Approximate values: calculated results with some random noise added.

The approximate r²SCAN energy of partitioning from GaAs into In0.25Ga0.75As for Ga- or In-site Zn at the In0.25Ga0.75As-on-GaAs(001) interface (1.56×10¹⁴ cm⁻²) is about -0.25 eV.
Going by approximate HSE, the energy of partitioning from GaAs into In0.25Ga0.75As for Ga- or In-site Cd at the In0.25Ga0.75As-on-GaAs(001) interface (1.56×10¹⁴ cm⁻²) should be about -0.26 eV.
In this work, the impurity energy in bulk Si0.75Ge0.25 relative to bulk silicon for Cu as an interstitial at the interface of Si0.75Ge0.25 on Si(001) (1.69×10¹⁴ per cm²) (remark: the alloy is an ordered stand-in) at the approximate HSE level is about 0.1 eV.
Property: energy of partitioning from In0.5Ga0.5P into In0.5Al0.5P; system: an interstitial fluorine atom at the interface of In0.5Al0.5P grown on (001)-oriented In0.5Ga0.5P (1.55×10¹⁴ cm⁻²); approximate r²SCAN value: -0.62 eV.
Turning to Mg in place of Al or Ga at the interface of Al0.25Ga0.75As on GaAs(001) (1.56×10¹⁴ per cm²), the approximate r²SCAN energy of partitioning from GaAs into Al0.25Ga0.75As amounts to about 0.09 eV.
In this work, the impurity energy in bulk Si0.5Ge0.5 relative to bulk silicon for the Si0.5Ge0.5/Si(001) interface containing Cl interstitials (1.69×10¹⁴ cm⁻²) (remark: the alloy is an ordered stand-in) at the approximate r²SCAN level is -0.1 eV.
At the approximate HSE level, the impurity energy in bulk Si0.5Ge0.5 relative to bulk germanium for In in place of Ge or Si at the interface of Si0.5Ge0.5 on Ge(001) (1.55×10¹⁴ per cm²) (remark: the alloy is an ordered stand-in) is about 0.36 eV.
Property: energy of partitioning from GaN into In0.25Ga0.75N; system: Ga- or In-site Sc at the In0.25Ga0.75N-on-GaN(0001) interface (2.85×10¹⁴ cm⁻²) (remark: a nearly equal site gives another shift); approximate r²SCAN value: -0.06 eV.
According to approximate HSE, the energy of partitioning from GaAs into In0.25Ga0.75As for Ga- or In-site Si at the In0.25Ga0.75As-on-GaAs(001) interface (1.56×10¹⁴ cm⁻²) equals about -0.09 eV.
